film of 4H SiC(10-10) on cubic ZnS(110)
functional: ML-r2SCAN+rVV10 with HSE06 band edges
valence offset (film less substrate): 0.30 eV

Fe(110) on YF3(010)
functional: ML-r2SCAN+rVV10
remark: this method failed a lab check
work of separation: 0.56 J/m²

Pb5ZrTi4O15 [Cmm2], (311) surface
functional: ML-RPBE
adsorption energy of H by RPBE: 0.24 eV

Mg2ZnTe3 [Cc]
functional: ML-DFT (r2SCAN)
remark: without LO-TO splitting
top optical phonon: 264 cm-1

Ba11Si2P5At [R-3m]
functional: ML-DFT (r2SCAN)
electronic permittivity: 8.4

film of cubic CsPbBr3(110) on Lu2MoO6(100) (P2/c)
functional: ML-r2SCAN+rVV10 with HSE06 band edges
valence offset (film less substrate): 3.09 eV

Sr4SiAs4 [P42/nmc]
functional: ML-r2SCAN+rVV10
hole mass: 0.96 m_e

Sc3As2N2 [I4/mmm]
functional: ML-hybrid DFT (HSE06)
energy of formation: -1.37 eV/atom

BiSb3Pb6S12 [R-3m]
functional: ML-r2SCAN+rVV10
mean electron mass: 0.231 m_e

K4Pa3UO12 [Im-3m]
functional: ML-DFT (r2SCAN)
bulk modulus: 130 GPa

amorphous Si51La44Ti5 oxide
functional: ML-r2SCAN+rVV10
remark: a learned potential made the glass
density: 4.46 g/cm³

C12H22IPSi [P21]
functional: ML-r2SCAN and r2SCAN+rVV10
electronic permittivity: 2.85

trigonal PtSe2(0001) on top of trigonal Si3N4(10-10)
functional: ML-r2SCAN+rVV10
remark: this method failed a lab check
work of separation: 0.64 J/m²

Sr4OBr6 [P63mc]
functional: ML-hybrid DFT (HSE06)
estimated band gap: 5.60 eV

Zn0.3125Cd0.6875Te/Cd0.8125Mg0.1875Se0.25Te0.75 on CdTe(001)
functional: ML-HSE06 + spin-orbit coupling
remark: this method failed a lab check
hole barrier from the first layer into the second: 0.22 eV

Cu3Zn2Ga3S8 [P-4]
functional: ML-hybrid DFT (HSE06)
estimated band gap: 2.30 eV